- Sn$_4$Pt$_2$Ni in C2/m: ML-DFT (r2SCAN) bulk modulus 115 GPa
- Al$_2$Mg$_4$MnHf in P4/mmm: ML-DFT (r2SCAN) bulk modulus 68 GPa